Estimated by a model fitted to DFT

Formula	Symmetry	System	Theory	Binding energy (positive if they attract) (La_Y(0) + N_i(-2) → La_Y–N_i(-2)) [eV]
cubic Y2O3	Ia-3, no. 206	nitrogen interstitial defect adjacent to lanthanum at the yttrium position (N_{i}–La_{Y})	estimated DFT-HSE06	0.26